A fitted model's guesses for known or invented materials (not simulated directly):

[ML-DFT-r2SCAN] amorphous Sb53Al47 oxynitride with 28% N (remark: a learned potential made the glass): predicted gap with tail states = 2.23 eV
[ML-DFT-r2SCAN] amorphous Al0.47Si0.41Mg0.12O1.645 (remark: a learned potential made the glass): predicted gap with tail states = 4.35 eV